Task: estimate the ML-r²SCAN+rVV10 with HSE06 band edges result for Nb(110)/corundum-structured In2O3(11−20).
Answer: n-type SBH -0.74 eV